Approximate values: calculated results with some random noise added.

What does approximate r²SCAN give for the vacancy formation energy of vacancy-mediated Mn diffusion on the Ir sublattice in iridium? 1.58 eV.
Here the vacancy formation energy for Co migration by the vacancy mechanism in Au (Fm-3m, fcc, on Au's site, paired with a vacancy of Au) is given by approximate r²SCAN as 0.58 eV.
Approximate r²SCAN vacancy formation energy for vacancy-mediated Sn diffusion on the W sublattice in wolfram: 3.45 eV.
For vacancy-mediated Co diffusion on the Cu sublattice in copper, approximate r²SCAN gives the vacancy formation energy as about 1.0 eV.
For vacancy-mediated Zr diffusion on the Mo sublattice in molybdenum, the vacancy formation energy at the approximate r²SCAN level of theory is about 3.14 eV.
In this work, the vacancy formation energy for vacancy-mediated Au diffusion on the Rh sublattice in elemental rhodium at the approximate r²SCAN level is about 1.90 eV.
The vacancy formation energy that approximate r²SCAN assigns to vacancy-mediated Ti diffusion on the Ag sublattice in metallic silver is about 1.45 eV.
[approximate r²SCAN] The vacancy formation energy for vacancy-mediated Ru diffusion on the W sublattice in wolfram is 4.1 eV.
The vacancy formation energy obtained with approximate r²SCAN for vacancy-mediated Al diffusion on the Pt sublattice in platinum is about 0.58 eV.
The entry for vacancy-mediated Mo diffusion on the W sublattice in wolfram records the approximate r²SCAN vacancy formation energy as about 4.0 eV.
The approximate r²SCAN data give the vacancy formation energy for vacancy-mediated In diffusion on the Cu sublattice in copper as about 1.01 eV.
The approximate r²SCAN result for the vacancy formation energy of vacancy-mediated Nb diffusion on the Ag sublattice in metallic silver is about 0.7 eV.
Result for vacancy-mediated Ge diffusion on the Al sublattice in aluminium, approximate r²SCAN level, vacancy formation energy: 0.6 eV.
Within the approximate r²SCAN approximation, the vacancy formation energy for vacancy-mediated Ag diffusion on the Ti sublattice in hexagonal titanium (P6$_3$/mmc, hcp) takes the value 2.13 eV.
System: vacancy-mediated Mn diffusion on the Cu sublattice in copper; functional: approximate r²SCAN; vacancy formation energy: 1.08 eV.
The approximate r²SCAN prediction for the vacancy formation energy of vacancy-mediated Mo diffusion on the Al sublattice in aluminium is 1.01 eV.
